Estimates for ideal, clean interfaces

{"formula": "Ca₄P₂O (110) (I4/mmm)/KMgF₃ (100) (Pm-3m)", "xc": "ML-predicted r2SCAN+rVV10", "work of separation [J/m²]": 0.6}